glassy In2O3–SnO2 (75.4 mol% In2O3, 24.6 mol% SnO2) was studied in ML-r2SCAN+rVV10 (remark: a learned potential made the glass), where its Young's modulus equals 111 GPa.